| crystal | symmetry | system | functional | remark | result |
|---|---|---|---|---|---|
| amorphous Sc38Al34Si21Sr7 oxide | - | - | an ML model of a learned potential | - | density 3.24 g/cm³ |
| silver tetrathiophosphate | Pnma | (0 1 0) surface | ML-r2SCAN meta-GGA | - | ionization energy 5.71 eV |
| Mn3(VO4)2 | Pmm2 | - | ML-r2SCAN meta-GGA | - | electronic permittivity by r2SCAN 5.39 |
| Ba-Sn compound Ba2Sn | Pnma | (1 0 1) surface, from the bulk band edges | ML-HSE06 hybrid DFT | - | ionization energy 2.56 eV |
| MoSi2N4 monolayer in contact with Td-WTe2 | - | - | ML-r²SCAN+rVV10 with HSE06 band edges | this method failed a lab check | electron barrier 0.95 eV |
| amorphous NbSiSbSe (atomic ratio Nb:Si:Sb:Se = 35:6:8:51) | - | - | ML-r²SCAN+rVV10 | a learned potential made the glass | density 5.53 g/cm³ |
| NbSe2(0001) [P6_3/mmc]/CaPtF6(01-12) [R-3] interface | - | - | ML-r²SCAN+rVV10 | this method failed a lab check | work of separation 0.22 J/m² |
| tin ditelluride | P2_1/c | substitutional Br on the Te site (Br_{Te}) | ML-r²SCAN+rVV10 with HSE06 band edges | further charges may be stable | transition level above valence band (+1/0) 0.67 eV |
| Sr3Si2SnP6O24 | P-3 | - | ML-r2SCAN meta-GGA | - | hole mass 4.8 m_e |
| Sc6Cu4Ge5Pt3 | P2_1 | - | ML-r2SCAN meta-GGA | - | bulk modulus 125 GPa |
| Lu3Cu3Ga8 | Immm | (010) surface | ML-r2SCAN meta-GGA | - | work function 4.27 eV |
| amorphous TiTaB (atomic ratio Ti:Ta:B = 41:9:50) | - | - | ML-r2SCAN meta-GGA | a learned potential made the glass; the modulus is about 15% above a fully relaxed glass's | Young's modulus 244 GPa |
| Zn2PdF8 (zinc palladium fluoride) | C2/m | absolute temperature 300 K | ML-r2SCAN meta-GGA | - | isotopically pure lattice thermal conductivity 3.06 W/(m K) |
| Na7Ti3Ni23B7Pd3 | P2/m | - | ML-r2SCAN meta-GGA | - | bulk modulus 116 GPa |
| SnSr gate electrode on a-HfO2 | - | - | ML-r2SCAN meta-GGA | a learned potential made the glass | unrelaxed work of separation 1.95 J/m² |
| Mn2Co2IrZnAl2 | P-4m2 | - | ML-r2SCAN meta-GGA | - | formation energy -0.45 eV per atom |
| SrAl3ZnCo2Pt2 | Cmcm | - | ML-r2SCAN meta-GGA | - | shear modulus 50 GPa |
| Ba-Sr-Zn-Zr compound BaSrZnZr2 | I-4m2 | - | ML-r2SCAN meta-GGA | - | predicted band gap 0.00 eV |
| CaF2(110) [Fm-3m]/LaAlO3(11-20) [R-3c] interface | - | - | ML-r²SCAN+rVV10 | this method failed a lab check | work of separation 1.13 J/m² |
| Y3Zn2Ge4 (yttrium zinc germanide) | C2/m | - | ML-r2SCAN meta-GGA | - | plasma frequency 3.22 eV |
| amorphous TiTeSe (atomic ratio Ti:Te:Se = 11:7:82) | - | - | ML-r²SCAN+rVV10 | a learned potential made the glass | Young's modulus 15.7 GPa |
| Ag(001) on WB(110) (α-MoB structure) | - | - | ML-r²SCAN+rVV10 | this method failed a lab check | work of separation 2.23 J/m² |
| KSrFe3O6 | C2221 | - | ML-r2SCAN meta-GGA | - | electronic permittivity 4.00 |
| junction between PbHfxSn1−xO3 (x = 0.25) and NaTaxSb1−xO3 (x = 0.25) grown on KNbO3(001) | - | - | an ML model of a dielectric-dependent hybrid with spin–orbit coupling | this method failed a lab check | electron barrier from the first layer into the second -0.78 eV |